Estimated by a model fitted to DFT

Compound  Space group  Case  Functional  Result
C  Fd-3m  B on C's site next to Ga on C's site  ML-predicted HSE06 hybrid DFT  binding energy (positive if they attract) (between neutral defects) 2.39 eV
HfO2  Pca21  B on Hf's site next to interstitial Fe  ML-HSE06 hybrid DFT  binding energy (positive if they attract) (B_Hf(0) + Fe_i(+4) → B_Hf–Fe_i(+4)) 2.07 eV